ML estimates for materials that may not exist.

Task: estimate the ML-r2SCAN meta-GGA result for Cr9FeP3S10 (space group C2/m).
Answer: ρ·λ 100 ×10⁻¹⁶ Ω m²

Q: What does ML-r2SCAN+U give for ZrVO4 (space group C2221)?
A: The maximum atomic magnetic moment μ_max is 0.81 Bohr magnetons.